Estimated by a model fitted to DFT

ML-HSE06 gives F_{O}–Na_{Hf} in monoclinic HfO2 (remark: shallow levels aren't counted) a (-2/0) CTL above the VBM of 1.43 eV.
surrogate HSE06 gives Ca on Ga's site next to a vacancy of Ga in β-Ga2O3 (space group C2/m) (remark: shallow levels aren't counted) a (-1/0) CTL above the VBM of 1.88 eV.
ML-estimated HSE06 gives Ga on C's site next to interstitial F in 4H-SiC (space group P63mc) (remark: shallow levels aren't counted) a (0/+1) CTL above the VBM of 1.04 eV.
ML-HSE06 gives Te_{O}–Ti_{Al} in α-Al2O3 (remark: shallow levels aren't counted) a (0/+1) CTL above the VBM of 4.33 eV.
ML-predicted HSE06 predicts that Ba_{Si}–S_{O} in alpha-quartz SiO2 (space group P3221) (remark: shallow levels aren't counted) has a (+1/+2) CTL above the VBM of 1.55 eV.